# Estimates from a network trained on simulations for possibly hypothetical materials (not calculations)

When K2LaAcS4 (P2/m) is calculated with ML-r2SCAN + SOC, the bandgap (r2SCAN, SOC included) is 2.93 eV. When PbBi2Te4 (C2/c) is calculated with ML-r2SCAN + SOC, the bandgap (r2SCAN, SOC included) is 0.16 eV. When CuCd₂AlTe₄ (I-42m, no. 121) is calculated with ML-r2SCAN + SOC, the bandgap (r2SCAN, SOC included) is 1.13 eV. When C6H12S2N2 (P-1) is calculated with ML-r2SCAN + SOC, the bandgap (r2SCAN, SOC included) is 3.89 eV.